ML estimates for possibly hypothetical materials (not first-principles results)

Compound	Functional	Remark	CBM of the second layer relative to the first layer [eV]
In$_{0.375}$Ga$_{0.625}$As$_{0.0625}$Sb$_{0.9375}$/InSb heterojunction on a (001) InAs substrate	ML-HSE06 + SOC	this method failed a lab check	0.03
Ga$_{0.75}$In$_{0.25}$N/In$_{0.125}$Al$_{0.125}$Ga$_{0.75}$N heterojunction on a (0001) CdO substrate	ML-HSE06 + SOC	this method failed a lab check	0.35
Ga$_{0.8125}$Al$_{0.1875}$As/Al$_{0.0625}$Ga$_{0.9375}$As$_{0.6875}$P$_{0.3125}$ heterojunction on a (001) AlAs substrate	ML-HSE06 + SOC	this method failed a lab check	0.07
InP$_{0.5625}$As$_{0.4375}$/Ga$_{0.75}$In$_{0.25}$P heterojunction on a (001) GaAs substrate	ML-HSE06 + SOC	this method failed a lab check	0.59
GaSb/In$_{0.4375}$Al$_{0.4375}$Ga$_{0.125}$Sb heterojunction on a (001) GaSb substrate	ML-HSE06 + SOC	this method failed a lab check	0.31
InAs/In$_{0.4375}$Ga$_{0.5625}$As$_{0.8125}$P$_{0.125}$Sb$_{0.0625}$ heterojunction on a (110) InP substrate	ML-HSE06 + SOC	this method failed a lab check	0.12
ZnSe$_{0.125}$S$_{0.875}$/ZnTe$_{0.0625}$S$_{0.9375}$ heterojunction on a (001) In$_{0.25}$Al$_{0.75}$As substrate	ML-HSE06 + SOC	this method failed a lab check	-0.01
ZnO/Ga$_{0.125}$Al$_{0.875}$N heterojunction on a (0001) GaN substrate	ML-HSE06 + SOC	this method failed a lab check	1.50
GaSb/ZnTe$_{0.9375}$Se$_{0.0625}$ heterojunction on a (110) InAs substrate	ML-HSE06 + SOC	this method failed a lab check	0.44
Ga$_{0.25}$Al$_{0.75}$Sb/AlSb$_{0.5625}$As$_{0.4375}$ heterojunction on a (001) AlSb substrate	ML-HSE06 + SOC	this method failed a lab check	-0.36
In0.1875Al0.75Ga0.0625As/In0.25Al0.625Ga0.125As0.375Sb0.625 on InP(001)	ML-HSE06 + SOC	this method failed a lab check	0.23
Al$_{0.125}$Ga$_{0.875}$As$_{0.375}$Sb$_{0.625}$/Zn$_{0.8125}$Mg$_{0.1875}$Se$_{0.8125}$Te$_{0.1875}$ heterojunction on a (001) GaAs substrate	ML-HSE06 + SOC	this method failed a lab check	-0.09
In$_{0.8125}$Al$_{0.1875}$As$_{0.6875}$P$_{0.3125}$/Al$_{0.1875}$In$_{0.8125}$As heterojunction on a (001) GaAs substrate	ML-HSE06 + SOC	this method failed a lab check	-0.13
AlAs0.3125P0.6875/Al0.5Ga0.5P on GaP(001)	ML-HSE06 + SOC	this method failed a lab check	0.29
Ga$_{0.375}$In$_{0.625}$As/Ga$_{0.375}$In$_{0.625}$P heterojunction on a (110) Si$_{0.125}$Ge$_{0.875}$ substrate	ML-HSE06 + SOC	this method failed a lab check	0.47
Ge/GaP$_{0.75}$As$_{0.25}$ heterojunction on a (001) Si$_{0.25}$Ge$_{0.75}$ substrate	ML-HSE06 + SOC	this method failed a lab check	0.05